ML estimates for materials that may not exist (not first-principles results):

With ML-r2SCAN meta-GGA, we obtain for orthorhombic MgRh6Ti5 (#71) a bulk elastic modulus of 189 GPa.
Calculations on the Zr impurity in Al at T = 500 K with ML-r2SCAN meta-GGA yield a Gibbs energy of GB segregation of -0.45 eV.
Calculations on glassy Zn0.45Sr0.41Al0.14O1.07 with ML-r²SCAN+rVV10 (remark: a learned potential made the glass) yield a mass density ρm of 4.69 g/cc.
Calculations on a dilute Sc dopant in face-centered cubic platinum with ML-r2SCAN meta-GGA yield a solution enthalpy referenced to the pure solute element of -4.37 eV.
Calculations on an amorphous Nb0.9Ga0.1O2.4 gate dielectric on GaN with ML-r²SCAN with hybrid band edges (remark: a learned potential made the glass; this method failed a lab check) yield a ΔEc (Nb0.9Ga0.1O2.4 minus GaN) of 0.83 eV.
With ML-r²SCAN, quasi-harmonic to first order, we obtain for rhombohedral B4K9LiO18Pa3 (#148) a r²SCAN orientation-averaged coefficient of linear thermal expansion at 300 K of 16.2 10⁻⁶/K.
With ML-DD-r²SCANH, we obtain for monoclinic aluminum orthotantalate (#15) a predicted bandgap energy of 6.62 eV.
Calculations on PbSe(100) contacted by Al(110) with ML-r²SCAN+rVV10 with HSE06 band edges (remark: this method failed a lab check) yield a ΦBn of -0.33 eV.